Neural-network predictions

Hf17Ti16.3O66.7 glass by ML-r2SCAN with HSE06's shift (remark: a learned potential made the glass; this method failed a lab check) -> predicted Tauc gap 4.19 eV
orthorhombic Cu5GaO3S (Pca2_1), V(S)⁰ center, S-rich by ML-r2SCAN+rVV10 -> formation energy 2.11 eV
amorphous Ge37Sb12Te51 by an ML model of a learned potential -> density 5.64 g/cm3
orthorhombic YN5Zn7 (Imm2), (001) facet by ML-RPBE -> S adsorption energy (RPBE) -1.19 eV
monolayer BiOI on 1T-TaS2 by ML-r2SCAN+rVV10 with HSE06 band edges (remark: this method failed a lab check) -> electron injection barrier 0.45 eV
tetragonal CoTa3S6 (I4/mcm), V(Co)⁰ center, Co-rich by ML-r²SCAN -> formation energy 0.42 eV
hexagonal Dy6Al3Sn7 (P-6), (21-30) facet by ML-r²SCAN -> specific surface energy 0.97 J/m^2
orthorhombic Y3Am2Sc3S12 (Pna2_1) by ML-r2SCAN+rVV10 -> average linear thermal expansion coefficient at 300 K 10.3 ppm/K
orthorhombic LiMgAl3P4 (Pmn2_1) by ML-r²SCAN -> ε(0) 10.0
trigonal KNb6Se8 (P-3) by ML-r²SCAN -> predicted VBM–CBM gap 0.00 eV
titanium-calcium-zirconium glass (72 at.% Ti, 22 at.% Ca and 6 at.% Zr) by ML-r²SCAN (remark: a learned potential made the glass) -> density 3.57 g/cm3
TcOI2 (Immm), (011) surface by ML-r²SCAN -> fluorine adsorption energy calculated with the r²SCAN functional 0.48 eV